Estimates, from a fitted model

# ML-estimated hardness [GPa]; ML-estimated Debye temperature θ_D [K]; ML-estimated shear modulus [GPa]; ML-estimated thermal conductivity κ [W/m·K]
Mn3Ta6O11, 12, 390, 77, 4.57
Zr2Mn2GaSb, 6.7, 350, 67, 4.88
Ag7As6S13, 0.9, 190, 12.4, 0.467
Cu1.935Ag0.215Ga5Si2, 5.4, 330, 41.6, 31.2
V0.6Os0.4As, 6.9, 350, 81, 4.57
HfTaTi, 3.1, 170, 32.8, 15.9
Ta0.8V0.2C, 34, 610, 215, 25.8
Ca2BN, 5.0, 420, 30.9, 19.9
Nb0.4Si2.66B1.6Rh5 (space group P4/mbm, no. 127), 11, 420, 97, 13.2
Ti0.93W0.07C, 31, 870, 198, 33.3
Hf0.3Zr0.7B2, 20, 830, 239, 105
LaNbMoIn, 3.6, 210, 35.0, 9.4
HfZrNbNiMoC5 (space group Fm-3m, no. 225), 16, 570, 150, 13.7
Tl6NbFeTe13, 0.9, 130, 11.0, 0.457
Ti0.32Hf0.68N, 25, 500, 171, 42.6
ZnHO2, 3.1, 360, 23.5, 6.0
Ni0.6Rh0.4, 1.4, 450, 97, 78
LaCoNiCr, 3.8, 220, 26.1, 4.67
Rh6.3Mo6.7, 4.2, 450, 135, 66
Co8C7, 14, 600, 112, 10.9
Na3BAlF9, 1.9, 370, 18.7, 2.04
strontium bromate, 1.9, 260, 16.2, 1.63
Ta0.94V0.06C (space group Fm-3m, no. 225), 29, 600, 219, 34.7
PSc2, 6.4, 490, 57, 11.6